Predictions of a model fitted to DFT for possibly hypothetical materials:

We ran ML-r²SCAN on a neutral Ca vacancy in CaB6 (space group Pm-3m) (Ca-rich) and found that its E_f is 4.27 eV.